Q: What does ML-r2SCAN+rVV10 give for ML MoTe2/MoSi2 (110)?
A: The energy per unit area to separate the interface into unrelaxed slabs is 0.92 J/m2.

Task: estimate the ML-r2SCAN+rVV10 result for ML GaTe/As (01-12).
Answer: energy per unit area to separate the interface into unrelaxed slabs 0.28 J/m2